Estimated by a model fitted to DFT

{"compound": "ferroelectric orthorhombic HfO2", "system": "S_O-Re_Hf pair", "method": "estimated DFT-HSE06", "binding energy (> 0 is attractive) for (Re_Hf-S_O)^× formed from Re_Hf^× + S_O^× [eV]": 0.76}
{"compound": "sinoite (Si2N2O)", "system": "V_O-Mo_Si pair", "method": "estimated DFT-HSE06", "binding energy (> 0 is attractive) for neutral pair from neutral constituents [eV]": 1.38}
{"compound": "rutile SnO2", "system": "Zn_Sn-Ca_Sn pair", "method": "ML-estimated DFT-HSE06", "binding energy (> 0 is attractive) for (Ca_Sn-Zn_Sn)′′′ formed from Ca_Sn′′ + Zn_Sn′ [eV]": -0.11}
{"compound": "rutile TiO2", "space_group": "P42/mnm", "system": "W on Ti's site next to interstitial Na", "method": "estimated DFT-HSE06", "binding energy (> 0 is attractive) for (W_Ti-Na_i)^× formed from W_Ti′ + Na_i^• [eV]": 0.1}
{"compound": "alpha-Al2O3", "space_group": "R-3c", "system": "N_i-Ge_Al pair", "method": "surrogate DFT-HSE06", "binding energy (> 0 is attractive) for neutral pair from neutral constituents [eV]": 3.11}
{"compound": "4H-SiC", "space_group": "P63mc", "system": "N_C-Bi_Si pair", "method": "estimated DFT-HSE06", "binding energy (> 0 is attractive) for Fermi energy at the conduction band edge [eV]": 1.36}
{"compound": "zincblende CdTe", "space_group": "F-43m", "system": "Sn_Cd-Ga_Cd pair", "method": "ML-estimated DFT-HSE06", "binding energy (> 0 is attractive) for (Ga_Cd-Sn_Cd)^••• formed from Ga_Cd^• + Sn_Cd^•• [eV]": -0.41}
{"compound": "monoclinic ZrO2", "space_group": "P21/c", "system": "interstitial Li next to interstitial O", "method": "ML-estimated DFT-HSE06", "binding energy (> 0 is attractive) for (Li_i-O_i)^•• formed from Li_i^• + O_i^• [eV]": -0.03}
{"compound": "beta-Ga2O3", "space_group": "C2/m", "system": "N on O's site next to interstitial Fe", "method": "ML-predicted DFT-HSE06", "binding energy (> 0 is attractive) for Fermi energy at mid-gap [eV]": 0.96}
{"compound": "zincblende GaAs", "system": "Se_As-Ge_Ga pair", "method": "ML-estimated DFT-HSE06", "binding energy (> 0 is attractive) for (Ge_Ga-Se_As)^•• formed from Ge_Ga^• + Se_As^• [eV]": -0.54}
{"compound": "periclase (MgO)", "system": "N_O-Fe_Mg pair", "method": "surrogate DFT-HSE06", "binding energy (> 0 is attractive) for (Fe_Mg-N_O)^• formed from Fe_Mg^• + N_O^× [eV]": 0.86}
{"compound": "wurtzite GaN", "space_group": "P63mc", "system": "Te_N-Al_Ga pair", "method": "ML-predicted DFT-HSE06", "binding energy (> 0 is attractive) for Fermi energy at the valence band edge [eV]": 0.04}